Rough figures, taken from calculations and perturbed at random.

Property: unrelaxed W_sep; system: the PdBi₂/monolayer antimonene junction; approximate r2SCAN+rVV10 value: 0.1 J m-2.
At the approximate r2SCAN+rVV10 with HSE06 band edges level, the electron Schottky barrier for Ir(111) on Na2O(111) (antifluorite structure) is 2.9 eV.
Evaluating the conduction band offset (ZnS relative to Cu₂ZnGeS₄) for a cubic ZnS (100)/tetragonal Cu₂ZnGeS₄ (001) junction with approximate r2SCAN+rVV10 with HSE06 band edges gives about 1.78 eV.
Within the approximate HSE06 with spin–orbit coupling approximation, the bulk-to-site segregation energy for In for Ge in plane 1 (site 3, with 2 Ti, 1 Ge and 2 Si as neighbours) at a contact of amorphous Ti0.33(Si,Ge)0.67 on Si0.5Ge0.5, sample 3 takes the value -1.24 eV.
